Estimates from a network trained on simulations for materials that may not exist (not first-principles results):

According to ML-r2SCAN, Sc4ZnBi3Rh8 (space group I4/m) has a unscreened plasma energy of free electrons of 3.2 eV.

At the ML-r2SCAN level, Lu3Tl (space group P63/mmc) shows a unscreened plasma energy of free electrons of 2.8 eV.

At the ML-r2SCAN level, CaRhGeSi2 (space group I4mm) shows a unscreened plasma energy of free electrons of 4.4 eV.

At the ML-r2SCAN level, AlIrIn2 (space group Cmcm) shows a unscreened plasma energy of free electrons of 4.3 eV.

According to ML-r2SCAN, Rb2PaSe3O12 (space group R-3m) has a unscreened plasma energy of free electrons of 1.5 eV.

According to ML-r2SCAN, Ca9Ti8In4Cu12 (space group I-43m) has a unscreened plasma energy of free electrons of 1.4 eV.

At the ML-r2SCAN level, Zr3Sc3Si6Ni4 (space group Cmcm) shows a unscreened plasma energy of free electrons of 2.3 eV.

At the ML-r2SCAN level, ScPd2AlZn2 (space group P-3m1) shows a unscreened plasma energy of free electrons of 5.9 eV.

At the ML-r2SCAN level, Ba2SbPd4Sn3 (space group P-4m2) shows a unscreened plasma energy of free electrons of 4.1 eV.

According to ML-r2SCAN, LiSi (space group P21/m) has a unscreened plasma energy of free electrons of 2.9 eV.

According to ML-r2SCAN, La2AgAu3Ge4 (space group P-4m2) has a unscreened plasma energy of free electrons of 4.1 eV.

At the ML-r2SCAN level, Ba3VGa2Pd3Pt3 (space group Cmm2) shows a unscreened plasma energy of free electrons of 2.3 eV.